## Sr₅Au₂ (C2/c, monoclinic)
ML-r2SCAN results
shear modulus μ: 9.1 GPa

## amorphous K₂₉.₃Zr₁₄.₄Si₄.₃O₅₂
ML-r²SCAN+rVV10 results
remark: a learned potential made the glass
Young's modulus: 41.1 GPa

## amorphous Si81Co19 oxynitride with 56% N
ML-r²SCAN with HSE06's shift results
remark: a learned potential made the glass; this method failed a lab check
predicted Tauc band gap: 3.90 eV

## VIr3 on AlGaN2(10-10)
ML-r²SCAN with HSE06 band edges results
remark: this method failed a lab check
electron Schottky barrier: 2.05 eV

## crystalline NbPtC2 on amorphous ZrO2
ML-r2SCAN results
remark: a learned potential made the glass; this method failed a lab check
metal gate effective work function: 4.38 eV

## Al₇In₇Ga₂Si₂Sn₄ (I4mm, tetragonal)
ML-r2SCAN results
bulk modulus K: 57 GPa

## Ac₄Sr₃O₉ (P2₁2₁2₁, orthorhombic)
ML-HSE06 results
predicted band-gap energy: 4.47 eV

## Zr₉CaO₂₀ (P1, triclinic)
ML-r²SCAN+U and HSE06 results
high-frequency dielectric constant: 4.51

## Pbcn MgNb₂O₆(100) with a F-43m GaAs(111)A overlayer
ML-r²SCAN+rVV10 results
remark: this method failed a lab check
work of separation W_sep: 1.21 J m-2

## Zn₂LuSbO₆ (R3, rhombohedral)
ML-r²SCAN+U and HSE06 results
static ε_r: 16.8

## SbSiSc₂O₆ (R3, rhombohedral)
ML-r²SCAN+U results
effective mass of electrons: 2.9 m_0

## Ba₂NdEr₃Pt₂O₁₀ (P1, triclinic)
ML-r2SCAN results
remark: 4f levels left out
predicted band-gap energy: 2.60 eV